ML estimates (not simulated directly)

With ML-r2SCAN, we obtain for Zn4Y5 (C2/m, #12) a stiffness coefficient c13 of 40 GPa.

With ML-r2SCAN+rVV10, we obtain for ordered Mg0.6Zn0.4SeO3 (C2/m, #12) a stiffness coefficient c13 of 37 GPa.

Calculations on C18H20N2LaO4 (P-1, #2) with ML-r2SCAN+rVV10 yield a stiffness coefficient c13 of 12 GPa.

With ML-r2SCAN, we obtain for GeGaS (P21) a stiffness coefficient c13 of 21 GPa.

With ML-r2SCAN, we obtain for Zn2Ti2NaCs3H2O9 (P2_12_12_1, #19) a stiffness coefficient c13 of 29 GPa.

With ML-r2SCAN, we obtain for LaNiPTb (P4/nmm, #129) a stiffness coefficient c13 of 51 GPa.

Calculations on SrLaRuO4 (Aem2) with ML-r2SCAN+U yield a stiffness coefficient c13 of 111 GPa.

With ML-r2SCAN, we obtain for Rb2BaS4 (Pbcm, #57) a stiffness coefficient c13 of 17 GPa.

With ML-r2SCAN, we obtain for GaCo3Os2 (P-3m1, #164) a stiffness coefficient c13 of 130 GPa.

Calculations on Pd15Sn4Cu5 (P-3m1, #164) with ML-r2SCAN yield a stiffness coefficient c13 of 107 GPa.

With ML-r2SCAN, we obtain for Zn3Ni2Ti3 (P-62m, #189) a stiffness coefficient c13 of 102 GPa.

Calculations on Ba5Si2Bi (I4/mcm) with ML-r2SCAN yield a stiffness coefficient c13 of 16 GPa.

Calculations on Ga3Au2Sn2 (C2/m, #12) with ML-r2SCAN yield a stiffness coefficient c13 of 55 GPa.

Calculations on NbZrS4 (P2_1/c, #14) with ML-r2SCAN yield a stiffness coefficient c13 of 18 GPa.

Calculations on RhMgO3 (P2_1/m, #11) with ML-r2SCAN yield a stiffness coefficient c13 of 101 GPa.

With ML-r2SCAN, we obtain for MnGaFePd4 (R3m, #160) a stiffness coefficient c13 of 107 GPa.